# Learned estimates of DFT results for real and hypothetical materials (not calculations)

We ran ML-r2SCAN+rVV10 on the Pt(110)–ML BiOI interface and found that its unrelaxed work of separation W<sub>sep</sub> is 0.95 J/m2.

We ran ML-r2SCAN+rVV10 with HSE06 band edges on Mg vacancy in Mg2Ca2S3Se (C2) (in the growth that favours it most) (remark: further charges may be stable) and found that its ΔH<sub>f</sub> (E<sub>F</sub> = E<sub>VBM</sub> + E<sub>g</sub>/2) is 1.37 eV.

When the Cu(111)–ML WS<sub>2</sub> interface is calculated with ML-r2SCAN+rVV10, the unrelaxed work of separation W<sub>sep</sub> is 0.83 J/m2.

When the junction between Al<sub>0.75</sub>Ga<sub>0.25</sub>As<sub>0.375</sub>P<sub>0.625</sub> and Al<sub>x</sub>Ga<sub>1−x</sub>As (x = 0.625) grown on GaAs(001) is calculated with ML-HSE06 + SOC (remark: this method failed a lab check), the barrier height for holes going from Al<sub>0.75</sub>Ga<sub>0.25</sub>As<sub>0.375</sub>P<sub>0.625</sub> to Al<sub>0.625</sub>Ga<sub>0.375</sub>As is -0.28 eV.

When As<sub>5</sub>Hf<sub>5</sub>O<sub>14</sub> (P1, no. 1) is calculated with ML-r2SCAN+U+rVV10, the E<sub>f</sub> is -2.74 eV atom⁻¹.

When amorphous Ti<sub>13.2</sub>Sc<sub>8.6</sub>Si<sub>7.9</sub>B<sub>6.1</sub>O<sub>64.2</sub> is calculated with ML-r2SCAN+rVV10 (remark: a learned potential made the glass), the density is 3.20 g/cm3.

When Nb3Cu on amorphous Al2O3 with 2 O/nm² between them is calculated with ML-DFT (r2SCAN) (remark: a learned potential made the glass), the unrelaxed work of separation is 2.45 J/m2.

We ran ML-DFT (r2SCAN) on Ni2Si on GaN(0001) and found that its interface energy E<sub>int</sub> is 1.96 J/m2.

When SrY<sub>2</sub>O<sub>4</sub> (strontium yttrium oxide) (Pnma, no. 62) is calculated with ML-PBE0, the static k value is 19.1.

When the neutral Ge vacancy (Vac<sub>Ge</sub>) in TaNbV<sub>3</sub>Ge (P6<sub>3</sub>mc, no. 186) (germanium-rich environment) is calculated with ML-DFT (r2SCAN), the formation energy E<sub>f</sub> is 3.84 eV.

When SrAu<sub>2</sub>S<sub>4</sub> (Pnma, no. 62) (evaluated at temperature T = 300 K) is calculated with ML-DFT (r2SCAN), the isotopically pure lattice thermal conductivity is 4.0 W m-1 K-1.

When In<sub>2</sub>Ga<sub>4</sub>As<sub>3</sub>P<sub>3</sub> (Cmc2<sub>1</sub>, no. 36) is calculated with ML-r2SCAN+rVV10, the r2SCAN-BTE orientationally averaged lattice thermal conductivity at 300 K in the isotopically pure limit is 24.5 W m-1 K-1.

We ran ML-DFT (r2SCAN) on the (001) face of SiAs<sub>2</sub>Se<sub>7</sub> (I-4m2, no. 119) and found that its E<sub>ad</sub> of H using r²SCAN is 0.50 eV.

When CaBi<sub>2</sub>O<sub>5</sub> (Cmcm, no. 63) is calculated with ML-hybrid DFT (HSE06), the estimated E<sub>gap</sub> is 0.00 eV.

When the junction between Mg<sub>0.1875</sub>Cd<sub>0.0625</sub>Zn<sub>0.75</sub>O and In<sub>0.25</sub>Al<sub>0.6875</sub>Ga<sub>0.0625</sub>N grown on AlN(0001) is calculated with ML-HSE06 + SOC (remark: this method failed a lab check), the barrier height for electrons going from Mg<sub>0.1875</sub>Cd<sub>0.0625</sub>Zn<sub>0.75</sub>O to In<sub>0.25</sub>Al<sub>0.6875</sub>Ga<sub>0.0625</sub>N is 0.29 eV.

We ran ML-hybrid DFT (HSE06) on an Ag interstitial (Ag<sub>i</sub>) in Ag<sub>4</sub>UO<sub>5</sub> (I4/m, no. 87) (remark: further charges may be stable) and found that its (+1/0) thermodynamic transition level above the valence band edge is 1.78 eV.